Estimates, from a fitted model

Columns: ML-estimated bandgap [eV]; ML-estimated thermal conductivity [W/(m K)]
SrYSi4Sn0.35N6.65, 4.29, 4.71
CsSrB5O9, 4.64, 2.46
Cd0.8Cu0.2O, 1.96, 4.23
Mo3 N15 Sr11 V1, 1.92, 2.36
BaSn0.94Mn0.06O3, 2.98, 7.3
Hg2 Se4 Si1, 1.61, 0.62
BiBr2.91I0.09, 2.49, 0.409
Ca1 Na2 O2, 5.25, 9.0